# Neural-network predictions

ML-r²SCAN gives the (110) tetragonal intermetallic TaNiRhZn surface in I-4m2, #119 a work function of 4.48 eV.
ML-r²SCAN+rVV10 gives the (01-12) trigonal yttrium niobium carbide Y2NbC2 surface in P-3m1, #164 a work function of 3.06 eV.
ML-r²SCAN+rVV10 predicts that the (001) monoclinic strontium oxide Sr5O4 surface in C2/m, #12 has a work function of 3.17 eV.
ML-r²SCAN predicts that the (102) tetragonal intermetallic Sc2PdAl surface in P4/mmm, #123 has a work function of 3.78 eV.
ML-r²SCAN predicts that the (100) surface of SrF2Sn2 in P4/nmm has a work function of 3.42 eV.
ML-rev-vdW-DF2 predicts that the (01-111) rhombohedral zirconium titanium selenide ZrTi4Se8 surface in R-3m, #166 has a work function of 4.64 eV.
ML-r²SCAN gives the (001) surface of Hf9Mg27In8Ga4 in Cmm2 a work function of 3.86 eV.
ML-r²SCAN gives the (201) surface of KPt2Sn in Pnma a work function of 3.33 eV.